Machine-learning estimates, not calculations

Crystal, Case, Functional, Remark, Thermodynamic +3/+2 level above the valence band [eV]
monoclinic HfO2, interstitial F immediately neighbouring one Mn atom in an interstitial position, estimated HSE06, shallow levels aren't counted, 1.71